Machine-learning estimates, not calculations

TaSi₂(0001)/Nb(110) interface by ML-predicted r2SCAN+rVV10 => work of separation 4.87 J/m²
TlCl(100)/Ba₂ZrO₄(001) interface by ML-predicted r2SCAN+rVV10 => work of separation 0.35 J/m²
interface between Rh(111) and Ta₂O₅(110) by ML-predicted r2SCAN+rVV10 (remark: this method failed a lab check: a work of adhesion's change between two substrates) => work of separation 1.4 J/m²
F-43m BeTe(111)B on P63mc PbI2(0001) [4H polytype] by ML-predicted r2SCAN+rVV10 => work of separation 0.11 J/m²